A fitted model's guesses for known or invented materials

formula & functional & remark & result \\
\hline
Ga₀.₂₅Al₀.₇₅As/Zn₀.₅Mg₀.₅S₀.₅Se₀.₅ heterojunction on GaAs(001) & ML-HSE06+SOC & this method failed a lab check & conduction band offset (Zn₀.₅Mg₀.₅S₀.₅Se₀.₅ relative to Al₀.₇₅Ga₀.₂₅As) -0.1 eV \\
Ga₀.₇₅Al₀.₂₅As/Ge heterojunction on Si(001) & ML-HSE06+SOC & this method failed a lab check & conduction band offset (Ge relative to Al₀.₂₅Ga₀.₇₅As) 0.0 eV \\
Ga₀.₉₃₇₅In₀.₀₆₂₅As/Al₀.₂₅Ga₀.₇₅As₀.₆₈₇₅P₀.₃₁₂₅ heterojunction on GaAs(110) & ML-HSE06+SOC & this method failed a lab check & conduction band offset (Al₀.₂₅Ga₀.₇₅As₀.₆₈₇₅P₀.₃₁₂₅ relative to In₀.₀₆₂₅Ga₀.₉₃₇₅As) 0.3 eV \\
Si₀.₂₅Ge₀.₆₅₆₂₅Sn₀.₀₉₃₇₅/Ga₀.₆₂₅In₀.₃₇₅P heterojunction on Ge(001) & ML-HSE06+SOC & this method failed a lab check & conduction band offset (In₀.₃₇₅Ga₀.₆₂₅P relative to Si₀.₂₅Ge₀.₆₅₆₂₅Sn₀.₀₉₃₇₅) 0.1 eV \\
In₀.₉₃₇₅Al₀.₀₆₂₅As₀.₇₅Sb₀.₂₅/In₀.₄₃₇₅Ga₀.₅₆₂₅As₀.₆₈₇₅Sb₀.₃₁₂₅ heterojunction on GaSb(001) & ML-HSE06+SOC & this method failed a lab check & conduction band offset (In₀.₄₃₇₅Ga₀.₅₆₂₅As₀.₆₈₇₅Sb₀.₃₁₂₅ relative to In₀.₉₃₇₅Al₀.₀₆₂₅As₀.₇₅Sb₀.₂₅) 0.1 eV \\
CdTe₀.₈₁₂₅Se₀.₁₈₇₅/Zn₀.₁₂₅Cd₀.₈₇₅Se₀.₂₅Te₀.₇₅ heterojunction on Cd₀.₁₈₇₅Mg₀.₈₁₂₅Te(001) & ML-HSE06+SOC & this method failed a lab check & conduction band offset (Zn₀.₁₂₅Cd₀.₈₇₅Se₀.₂₅Te₀.₇₅ relative to CdSe₀.₁₈₇₅Te₀.₈₁₂₅) 0.0 eV \\
In₀.₅₆₂₅Al₀.₄₃₇₅As₀.₄₃₇₅P₀.₅₆₂₅/In₀.₇₅Ga₀.₂₅As₀.₂₅P₀.₇₅ heterojunction on InAs(110) & ML-HSE06+SOC & this method failed a lab check & conduction band offset (In₀.₇₅Ga₀.₂₅As₀.₂₅P₀.₇₅ relative to In₀.₅₆₂₅Al₀.₄₃₇₅As₀.₄₃₇₅P₀.₅₆₂₅) -0.4 eV \\
AlP₀.₁₂₅As₀.₈₇₅/ZnTe₀.₅₆₂₅S₀.₄₃₇₅ heterojunction on GaAs(001) & ML-HSE06+SOC & this method failed a lab check & conduction band offset (ZnS₀.₄₃₇₅Te₀.₅₆₂₅ relative to AlAs₀.₈₇₅P₀.₁₂₅) 0.3 eV \\
In0.875Ga0.125As/In0.1875Al0.8125As on GaAs(001) & ML-HSE06+SOC & this method failed a lab check & conduction band offset (In₀.₁₈₇₅Al₀.₈₁₂₅As relative to In₀.₈₇₅Ga₀.₁₂₅As) 0.8 eV \\
Ga₀.₅In₀.₅P/Ga₀.₈₁₂₅Al₀.₁₈₇₅As heterojunction on GaAs(001) & ML-HSE06+SOC & this method failed a lab check & conduction band offset (Al₀.₁₈₇₅Ga₀.₈₁₂₅As relative to In₀.₅Ga₀.₅P) 0.0 eV \\
Al0.0625Ga0.9375As0.9375Sb0.0625/GaAs0.5Sb0.5 on GaAs(110) & ML-HSE06+SOC & this method failed a lab check & conduction band offset (GaAs₀.₅Sb₀.₅ relative to Al₀.₀₆₂₅Ga₀.₉₃₇₅As₀.₉₃₇₅Sb₀.₀₆₂₅) 0.1 eV \\
InP/In₀.₁₈₇₅Al₀.₇₅Ga₀.₀₆₂₅As₀.₈₁₂₅Sb₀.₁₈₇₅ heterojunction on In₀.₁₈₇₅Al₀.₈₁₂₅As₀.₀₆₂₅P₀.₉₃₇₅(001) & ML-HSE06+SOC & this method failed a lab check & conduction band offset (In₀.₁₈₇₅Al₀.₇₅Ga₀.₀₆₂₅As₀.₈₁₂₅Sb₀.₁₈₇₅ relative to InP) 0.1 eV \\
GaAs0.5P0.5/AlAs0.75P0.25 on GaP(001) & ML-HSE06+SOC & this method failed a lab check & conduction band offset (AlAs₀.₇₅P₀.₂₅ relative to GaAs₀.₅P₀.₅) -0.6 eV \\
In₀.₃₇₅Ga₀.₆₂₅As₀.₃₁₂₅P₀.₆₈₇₅/Al₀.₄₃₇₅In₀.₅₆₂₅P heterojunction on InP(001) & ML-HSE06+SOC & this method failed a lab check & conduction band offset (In₀.₅₆₂₅Al₀.₄₃₇₅P relative to In₀.₃₇₅Ga₀.₆₂₅As₀.₃₁₂₅P₀.₆₈₇₅) 0.3 eV \\
ZnTe/Ga₀.₁₂₅In₀.₈₇₅P heterojunction on In₀.₈₁₂₅Ga₀.₁₈₇₅As(001) & ML-HSE06+SOC & this method failed a lab check & conduction band offset (In₀.₈₇₅Ga₀.₁₂₅P relative to ZnTe) -1.1 eV \\
InP₀.₉₃₇₅As₀.₀₆₂₅/Ga₀.₅Al₀.₅Sb heterojunction on In₀.₃₇₅Al₀.₆₂₅As(001) & ML-HSE06+SOC & this method failed a lab check & conduction band offset (Al₀.₅Ga₀.₅Sb relative to InAs₀.₀₆₂₅P₀.₉₃₇₅) 0.5 eV \\
Ga₀.₁₂₅Al₀.₈₇₅Sb/Ga₀.₄₃₇₅Al₀.₅₆₂₅Sb heterojunction on GaAs₀.₁₂₅Sb₀.₈₇₅(001) & ML-HSE06+SOC & this method failed a lab check & conduction band offset (Al₀.₅₆₂₅Ga₀.₄₃₇₅Sb relative to Al₀.₈₇₅Ga₀.₁₂₅Sb) 0.0 eV \\
Ga₀.₅₆₂₅In₀.₄₃₇₅As/Al₀.₆₂₅Ga₀.₃₇₅As₀.₇₅Sb₀.₂₅ heterojunction on GaP(001) & ML-HSE06+SOC & this method failed a lab check & conduction band offset (Al₀.₆₂₅Ga₀.₃₇₅As₀.₇₅Sb₀.₂₅ relative to In₀.₄₃₇₅Ga₀.₅₆₂₅As) 0.1 eV \\
Ga₀.₅₆₂₅Al₀.₄₃₇₅As/In₀.₁₈₇₅Al₀.₃₁₂₅Ga₀.₅As heterojunction on GaAs(110) & ML-HSE06+SOC & this method failed a lab check & conduction band offset (In₀.₁₈₇₅Al₀.₃₁₂₅Ga₀.₅As relative to Al₀.₄₃₇₅Ga₀.₅₆₂₅As) -0.2 eV \\
Zn₀.₁₈₇₅Cd₀.₁₂₅Mg₀.₆₈₇₅S/Zn₀.₁₈₇₅Mg₀.₈₁₂₅S₀.₃₁₂₅Se₀.₄₃₇₅Te₀.₂₅ heterojunction on MgS(001) & ML-HSE06+SOC & this method failed a lab check & conduction band offset (Zn₀.₁₈₇₅Mg₀.₈₁₂₅S₀.₃₁₂₅Se₀.₄₃₇₅Te₀.₂₅ relative to Zn₀.₁₈₇₅Cd₀.₁₂₅Mg₀.₆₈₇₅S) 0.1 eV \\
ZnO/Ga₀.₇₅Al₀.₂₅N heterojunction on AlN(101̄0) & ML-HSE06+SOC & this method failed a lab check & conduction band offset (Al₀.₂₅Ga₀.₇₅N relative to ZnO) 0.7 eV \\
CdSe/Mg₀.₆₈₇₅Zn₀.₃₁₂₅Te heterojunction on CdSe₀.₇₅Te₀.₂₅(110) & ML-HSE06+SOC & this method failed a lab check & conduction band offset (Zn₀.₃₁₂₅Mg₀.₆₈₇₅Te relative to CdSe) 1.6 eV \\
In0.875Ga0.125As/Al0.5Ga0.5As0.25Sb0.75 on Al0.5Ga0.5As0.25Sb0.75(001) & ML-HSE06+SOC & this method failed a lab check & conduction band offset (Al₀.₅Ga₀.₅As₀.₂₅Sb₀.₇₅ relative to In₀.₈₇₅Ga₀.₁₂₅As) 1.2 eV \\
Ga₀.₇₅Al₀.₂₅As/AlP heterojunction on GaP(001) & ML-HSE06+SOC & this method failed a lab check & conduction band offset (AlP relative to Al₀.₂₅Ga₀.₇₅As) -0.6 eV \\